Estimates, from a fitted model

Columns: ML-estimated electronic dielectric constant; ML-estimated Debye temperature [kelvin]
rhombohedral Sb2SeSn2Te4 [#166]: 38.7 175
La2Sn2Se7: 9.8 212
Mg2Sr2Fe12O22: 4.83 502
La6O12Te: 3.99 392
copper silver telluride Cu0.0199Ag1.9701Te: 14.2 155
Hf0.5Ga0.5O1.9: 4.07 522
trigonal GaAs0.3Gd0.7O4 [#152]: 3.47 385
cubic In2FeSe0.8S3.2 [#227]: 7.1 252